Predictions of a model fitted to DFT for real and hypothetical materials (not first-principles results):

When MgB2(10-11)/MgO(100) is calculated with ML-r²SCAN+rVV10 with HSE06 band edges (remark: this method failed a lab check), the Schottky barrier Φn is 2.36 eV. When AuSn(10-11) grown on Si(100) is calculated with ML-r²SCAN+rVV10 (remark: this method failed a lab check), the ideal work of separation is 2.03 J/m². When PbPt on amorphous Al2O3 with 4.5 O/nm² between them is calculated with ML-r²SCAN (remark: a learned potential made the glass), the work of adhesion Wad for rigid separation is 1.84 J/m². We ran ML-r²SCAN on Au4Ti3C6 (space group R-3m) and found that its ρ(300 K) is 20.6 μΩ·cm. We ran ML-r²SCAN on ZrV in contact with amorphous HfO2 (remark: a learned potential made the glass) and found that its work of adhesion Wad for rigid separation is 3.72 J/m². When Sn2ThO6 (space group Pnnm) is calculated with ML-r²SCAN, the modulus of rigidity (G) is 75 GPa. When the In0.4375Ga0.5625As0.625P0.375–GaAs heterointerface, pseudomorphic on GaAs(001) is calculated with ML-HSE06 + spin-orbit coupling (remark: this method failed a lab check), the valence band offset (first layer relative to the second layer) is -0.04 eV. When P vacancy in Cs3Ga9PO15F5 (space group Fmm2) is calculated with ML-r²SCAN with HSE06 band edges (remark: further charges may be stable), the transition level ε(1+/0) measured from the VBM is 2.12 eV. When paired As-on-Si and Si-on-As antisites in Y4SiAs2Se (space group P2/m) (charge: 0) is calculated with ML-r²SCAN+rVV10, the site-exchange energy for two neighboring atoms is 0.02 eV. When AlPd6W (space group P4/mmm) is calculated with ML-r²SCAN, the plasma frequency ωp is 2.98 eV. When OsSr in contact with amorphous HfSiO4 is calculated with ML-r²SCAN (remark: a learned potential made the glass; this method failed a lab check), the effective work function is 3.68 eV. When C10H16O5 (space group P-1) is calculated with ML-r²SCAN (remark: without LO-TO splitting), the top zone-centre optical mode is 3172 cm^-1.